Estimated by a model fitted to DFT

We ran estimated r2SCAN on chromium hopping between interstitial positions in InP (triply positive) and found that its migration barrier is 1.52 eV.

We ran ML-HSE06 on migration of the Ga_O–v_O pair in cubic In2O3 (Ia-3, No. 206) (bixbyite, singly positive) and found that its migration barrier is 2.55 eV.